# Machine-learning estimates for known or invented materials

ML-r2SCAN+rVV10 run on Co(0001) on a TaN-terminated ε-Fe2N-structured Ta2N(11−21) substrate (remark: this method failed a lab check) finished: work of separation = 4.24 J/m²
ML-HSE06 run on Cd2MnS3 (space group Imm2) finished: estimated band gap = 2.51 eV
ML-r2SCAN with HSE06 band edges run on RhP2 (space group P21/c), N on P's site, in the growth that favours it most (remark: further charges may be stable) finished: formation energy with Fermi level in mid gap = 2.52 eV
ML-r2SCAN+rVV10 run on CsKHfS4 (space group Cmcm) finished: bulk modulus = 26.4 GPa
ML-r2SCAN run on Mn2Ga3Si2 (space group I4/mmm), (001)-oriented surface finished: work function = 3.95 eV
ML-r2SCAN run on TlBaYSi3O9 (space group P-1) finished: estimated band gap = 4.53 eV
ML-r2SCAN run on non-crystalline S0.54Sb0.23Se0.17Ge0.06 (remark: a learned potential made the glass) finished: static dielectric constant = 14.3
ML-r2SCAN+rVV10 run on ML BiOI in contact with PdTe2 finished: unrelaxed work of separation = 0.23 J/m²
ML-r2SCAN+rVV10 run on PdMg4BeSb2 (space group I4/mcm) finished: energy of formation = -0.33 eV/atom
ML-r2SCAN+rVV10 with HSE06 band edges run on tetragonal BaTiO3(110)/tetragonal CuGaSe2(101) junction finished: valence offset (film less substrate) = -2.63 eV
ML-r2SCAN and HSE06 run on Al3RhS6 (space group R-3) finished: static permittivity = 13.9
ML-r2SCAN run on Y3In8Ga2Ge2C2 (space group Pc) finished: plasma frequency = 3.62 eV
ML-r2SCAN run on Co2Au3Ta3 (space group P4/mmm) finished: shear modulus = 49 GPa
ML-r2SCAN run on Sr2Zr2Mn3AlSi4B12 (space group C2) finished: bulk modulus = 135 GPa
ML-r2SCAN+rVV10 run on ML arsenene in contact with Zn(0001) finished: unrelaxed work of separation = 0.47 J/m²
an ML model of a dielectric-dependent hybrid + spin-orbit coupling run on YLuO3/Ba0.5Pb0.5ZrO3 interface on a (001) K0.5Na0.5TaO3 substrate (remark: this method failed a lab check) finished: electron barrier from the first layer into the second = -2.34 eV
ML-r2SCAN+rVV10 run on ML Bi2Se3 in contact with Pd(110) finished: unrelaxed work of separation = 2.29 J/m²
ML-r2SCAN with HSE06 band edges run on NbRh3 deposited on AlN(000-1) (remark: this method failed a lab check) finished: electron barrier = 2.31 eV
ML-r2SCAN+D3 run on non-crystalline S0.57As0.31Si0.12 (remark: a learned potential made the glass) finished: formation energy = -0.26 eV/atom
ML-r2SCAN run on LiIn3AlGeSb3 (space group Cm) finished: mean electron mass = 0.084 m_e
ML-r2SCAN run on MgMn8Cr2Fe10Ir (space group P4_2/mmc) finished: energy of formation = 0.06 eV/atom
ML-r2SCAN+rVV10 run on non-crystalline Hf0.51Si0.35Zr0.09La0.05O1.98 (remark: a learned potential made the glass) finished: Young's modulus = 106 GPa
ML-r2SCAN run on KAuSe (space group Ccc2), (100)-oriented surface finished: ionization energy = 4.19 eV
ML-r2SCAN+rVV10 run on TlLi2GaSe4 (space group I-4), (102)-oriented surface finished: surface energy = 0.52 J/m2
ML-r2SCAN run on La6PH9N2 (space group P-3m1), (01-11)-oriented surface finished: ionization energy = 3.79 eV
ML-r2SCAN+rVV10 run on Li3W2N5 (space group Cmc2_1) finished: energy of formation = -0.76 eV/atom
an ML model of the study of adsorption in HSE06+D4 (starting from r2SCAN's structures) run on Ni9Ge4B2 (space group I-42m), (110)-oriented surface finished: adsorption energy of CO by HSE06+D4 = -1.59 eV
ML-HSE06 + spin-orbit coupling run on AlAsP (31.25% P)/InGaP (43.75% In) interface on a (001) InP0.625Sb0.375 substrate (remark: this method failed a lab check) finished: hole barrier from the first layer into the second = -0.18 eV
ML-HSE06 + spin-orbit coupling run on InAsP (56.25% P)/InAsP (62.5% P) interface on a (110) InP substrate (remark: this method failed a lab check) finished: electron barrier from the first layer into the second = 0.02 eV
ML-r2SCAN run on La2PdN (space group Cmcm) finished: bulk modulus = 89 GPa
ML-r2SCAN+rVV10 run on Fe(110) on a ζ-Fe2N-structured V2C(110) substrate (remark: this method failed a lab check) finished: work of separation = 4.29 J/m²
ML-r2SCAN run on Au in Cu at 900 K finished: free energy of segregation to grain boundaries = -0.32 eV